Crystal	Functional	Remark	Schottky barrier height for electrons [eV]
Mg(0001) contact on Ca2PI(0001)	ML-r2SCAN+rVV10 with HSE06 band edges	this method failed a lab check	0.70
BaNbO3(110) contact on c-BN(110)	ML-r2SCAN+rVV10 with HSE06 band edges	this method failed a lab check	2.67